Learned estimates of DFT results for real and hypothetical materials.

We ran ML-r2SCAN+rVV10 on P-3m1 Mg3Nb6O11(0001) on F-43m InP(110), fit 2 and found that its minimum interfacial distance is 2.4 angstrom. We ran ML-r2SCAN+rVV10 on the SnF3(100) (Fm-3m)/SnH3(110) (Fm-3m) interface and found that its minimum interfacial distance is 2.1 angstrom. We ran ML-r2SCAN+rVV10 on the Te(10-10) (P3_121)/MgF2(110) (P4_2/mnm) interface and found that its minimum interfacial distance is 3.0 angstrom. When Fm-3m MgO(100) on Immm Sr2PdO3(001) is calculated with ML-r2SCAN+rVV10, the minimum interfacial distance is 2.2 angstrom. We ran ML-r2SCAN+rVV10 on the Pt(111) (Fm-3m)/Be(10-10) (P6_3/mmc) interface and found that its minimum interfacial distance is 2.2 angstrom. We ran ML-r2SCAN+rVV10 on P-3m1 Sc2C(0001) on F-43m HfPdSn(110) and found that its minimum interfacial distance is 2.8 angstrom. We ran ML-r2SCAN+rVV10 on the La(100) (Fm-3m)/K2MgH4(001) (I4/mmm) interface and found that its minimum interfacial distance is 2.6 angstrom. When Fm-3m ScB12(111) on P-4m2 CdZnTe2(100) [zincblende (110)] is calculated with ML-r2SCAN+rVV10, the minimum interfacial distance is 2.2 angstrom.